ML estimates for possibly hypothetical materials (not calculations):

At the ML-r²SCAN level, orthorhombic Mo<sub>3</sub>Lu<sub>2</sub>O<sub>12</sub> (remark: without LO-TO splitting) shows a highest Γ-point phonon frequency of 1003 cm-1.

According to ML-HSE06 with spin–orbit coupling, an In<sub>0.0625</sub>Ga<sub>0.9375</sub>N/In<sub>0.3125</sub>Al<sub>0.25</sub>Ga<sub>0.4375</sub>N heterostructure (substrate: Al<sub>0.1875</sub>Ga<sub>0.8125</sub>N(0001)) (remark: this method failed a lab check) has a valence-band edge of In<sub>0.0625</sub>Ga<sub>0.9375</sub>N above that of In<sub>0.3125</sub>Al<sub>0.25</sub>Ga<sub>0.4375</sub>N of -0.09 eV.

According to ML-r2SCAN+rVV10, orthorhombic Al<sub>7</sub>ScCa<sub>8</sub>Na<sub>8</sub>As<sub>16</sub> (Cmc2<sub>1</sub>) has a direction-averaged phonon thermal conductivity of the isotopically pure crystal at 300 K from the Boltzmann transport equation with r2SCAN of 1.50 W m-1 K-1.

According to ML-r²SCAN, rhombohedral Co<sub>2</sub>Fe<sub>3</sub>Be<sub>9</sub>Ge<sub>2</sub> (R32) has a ħω_p of 2.19 eV.

According to ML-r2SCAN+rVV10, the (001) surface of tetragonal Sn<sub>2</sub>Pb<sub>2</sub>Cs (I4/mmm) has a WF of 2.34 eV.

According to ML-r2SCAN with HSE06's shift, amorphous Ba<sub>0.76</sub>B<sub>0.24</sub>O<sub>x</sub>N<sub>y</sub> (N/(N+O) = 0.4) (remark: a learned potential made the glass; this method failed a lab check) has a predicted Tauc gap of 2.75 eV.

At the ML-r²SCAN level, ZrO<sub>2</sub> with an Ag<sub>3</sub>Tl overlayer (remark: a learned potential made the glass) shows an unrelaxed W<sub>ad</sub> of 0.39 J m-2.

At the ML-HSE level, tetragonal SnIn<sub>2</sub>Tl<sub>2</sub>S<sub>6</sub> (I4/mcm) shows a predicted energy gap of 1.81 eV.

According to ML-r2SCAN+rVV10, amorphous Ga<sub>24</sub>Ge<sub>16</sub>In<sub>10</sub>Te<sub>50</sub> (remark: a learned potential made the glass) has a Young's modulus E of 33.4 GPa.

At the ML-r2SCAN+rVV10 with HSE06 band edges level, a Cu<sub>2</sub>ZnSiS<sub>4</sub> (010)/NaRhO<sub>2</sub> (10-14) stack shows a valence-band edge of Cu<sub>2</sub>ZnSiS<sub>4</sub> above that of NaRhO<sub>2</sub> of -0.27 eV.

According to ML-r2SCAN+rVV10, the (101) surface of tetragonal Cd<sub>3</sub>MgTe<sub>4</sub> (I-42m) has a valence band maximum below the vacuum level of 5.66 eV.

According to ML-r²SCAN, tetragonal PtNd<sub>2</sub>Ge<sub>2</sub> (I4<sub>1</sub>/amd) has a formation enthalpy of -1.06 eV atom⁻¹.

According to ML-r2SCAN+rVV10, amorphous Ta<sub>0.68</sub>Ba<sub>0.32</sub>O<sub>2.02</sub> (remark: a learned potential made the glass) has a Young's modulus E of 64 GPa.

According to ML-r²SCAN, the P_S + S_P antisite pair in tetragonal Pt<sub>8</sub>ReO<sub>32</sub>PS<sub>6</sub> (P-4) (charge: 0) has a swap energy ΔE<sub>swap</sub> for two nearby atoms of 0.36 eV.

According to ML-r²SCAN, orthorhombic Zn<sub>6</sub>Cu<sub>6</sub>La (Immm) has a formation enthalpy of -0.17 eV atom⁻¹.

According to ML-r²SCAN, monoclinic VSrF<sub>7</sub> (P2<sub>1</sub>/m) has an incompressibility of 49.0 GPa.